Q: What does ML-r2SCAN+SOC give for C11H16Br2HgN4 (P-1, triclinic)?
A: The conduction-band spin-splitting coefficient α is 0.0000 eV Å.

Task: estimate the ML-r2SCAN+SOC result for SnPbOF2 (I4/mmm, tetragonal).
Answer: conduction-band spin-splitting coefficient α 0.0000 eV Å

Q: What does ML-r2SCAN+SOC give for Li2TlInF8 (P3m1, trigonal)?
A: The conduction-band spin-splitting coefficient α is 0.0629 eV Å.

Q: What does ML-r2SCAN+SOC give for KInMo2O8 (R-3, rhombohedral)?
A: The conduction-band spin-splitting coefficient α is 0.0000 eV Å.

Q: What does ML-r2SCAN+SOC give for YIn(BO3)2 (R-3, rhombohedral)?
A: The conduction-band spin-splitting coefficient α is 0.0000 eV Å.

Q: What does ML-r2SCAN+SOC give for CsFrS (P4/nmm, tetragonal)?
A: The conduction-band spin-splitting coefficient α is 0.0000 eV Å.

Task: estimate the ML-r2SCAN+SOC result for C5H4O2S3 (P2_1/c, monoclinic).
Answer: conduction-band spin-splitting coefficient α 0.0000 eV Å

Q: What does ML-r2SCAN+SOC give for Se24H32CdCl4Y14S2 (P-1, triclinic)?
A: The conduction-band spin-splitting coefficient α is 0.0000 eV Å.

Task: estimate the ML-r2SCAN+SOC result for LiCeAgS3 (P21/m).
Answer: conduction-band spin-splitting coefficient α 0.0000 eV Å

Q: What does ML-r2SCAN+SOC give for C8H10BrN3O2 (P-1, triclinic)?
A: The conduction-band spin-splitting coefficient α is 0.0000 eV Å.

Task: estimate the ML-r2SCAN+SOC result for SrCu2(P2O7)2 (P-1, triclinic).
Answer: conduction-band spin-splitting coefficient α 0.0000 eV Å

Q: What does ML-r2SCAN+SOC give for CsSeOF3 (P4_2/n, tetragonal)?
A: The conduction-band spin-splitting coefficient α is 0.0000 eV Å.

Q: What does ML-r2SCAN+SOC give for BaRa3Sr4O8 (Fmm2)?
A: The conduction-band spin-splitting coefficient α is 0.0813 eV Å.

Q: What does ML-r2SCAN+SOC give for KNa(BH4)2 (R-3m, rhombohedral)?
A: The conduction-band spin-splitting coefficient α is 0.0000 eV Å.

Task: estimate the ML-r2SCAN+SOC result for La2Zr2O5Se2 (P-1, triclinic).
Answer: conduction-band spin-splitting coefficient α 0.0000 eV Å

Task: estimate the ML-r2SCAN+SOC result for InPtO3 (P-31m).
Answer: conduction-band spin-splitting coefficient α 0.0000 eV Å

Task: estimate the ML-r2SCAN+SOC result for Dy31SbO48 (R3, rhombohedral).
Answer: conduction-band spin-splitting coefficient α 0.0791 eV Å

Q: What does ML-r2SCAN+SOC give for K3Sc(PO4)2 (P-3m1, trigonal)?
A: The conduction-band spin-splitting coefficient α is 0.0000 eV Å.

Q: What does ML-r2SCAN+SOC give for BiInSn2S5 (Cmc2_1, orthorhombic)?
A: The conduction-band spin-splitting coefficient α is 0.8766 eV Å.

Task: estimate the ML-r2SCAN+SOC result for C2H6BrNO4S2 (P2_1/c, monoclinic).
Answer: conduction-band spin-splitting coefficient α 0.0000 eV Å

Task: estimate the ML-r2SCAN+SOC result for LaRhF6 (R-3, rhombohedral).
Answer: conduction-band spin-splitting coefficient α 0.0000 eV Å

Q: What does ML-r2SCAN+SOC give for La8Th14MnGe7N38 (Cm, monoclinic)?
A: The conduction-band spin-splitting coefficient α is 0.0811 eV Å.

Q: What does ML-r2SCAN+SOC give for SrCuO3 (R-3, rhombohedral)?
A: The conduction-band spin-splitting coefficient α is 0.0000 eV Å.

Task: estimate the ML-r2SCAN+SOC result for CsTlF4 (Pbcm).
Answer: conduction-band spin-splitting coefficient α 0.0000 eV Å

Q: What does ML-r2SCAN+SOC give for SrC4O4 (I4/mcm, tetragonal)?
A: The conduction-band spin-splitting coefficient α is 0.0000 eV Å.

Q: What does ML-r2SCAN+SOC give for PaAsS4 (R-3m, rhombohedral)?
A: The conduction-band spin-splitting coefficient α is 0.0000 eV Å.

Task: estimate the ML-r2SCAN+SOC result for Sr9V4Mo6O37 (Immm, orthorhombic).
Answer: conduction-band spin-splitting coefficient α 0.0000 eV Å

Task: estimate the ML-r2SCAN+SOC result for CuNb2PS10 (C2/c, monoclinic).
Answer: conduction-band spin-splitting coefficient α 0.0000 eV Å

Q: What does ML-r2SCAN+SOC give for BaSr3Al4Se10 (P21/c)?
A: The conduction-band spin-splitting coefficient α is 0.0000 eV Å.

Task: estimate the ML-r2SCAN+SOC result for Sr3TeSe2 (Immm, orthorhombic).
Answer: conduction-band spin-splitting coefficient α 0.0000 eV Å

Task: estimate the ML-r2SCAN+SOC result for Sc4Se5S (C2/m, monoclinic).
Answer: conduction-band spin-splitting coefficient α 0.0000 eV Å

Task: estimate the ML-r2SCAN+SOC result for antifluorite K2Po.
Answer: conduction-band spin-splitting coefficient α 0.0000 eV Å